* Ba3IrO6 (R-3): ML-HSE06 predicted band gap with spin-orbit coupling 2.1 eV
* Ho2Ge2O7 (P4_12_12, no. 92): ML-HSE06 (remark: 4f levels left out) predicted band gap with spin-orbit coupling 5.7 eV
* SrW16O42(P2O7)2 (C2/m): ML-r²SCAN+U predicted band gap with spin-orbit coupling 0.0 eV
* RbBrCl2 (R-3m, no. 166): ML-r²SCAN+rVV10 predicted band gap with spin-orbit coupling 2.6 eV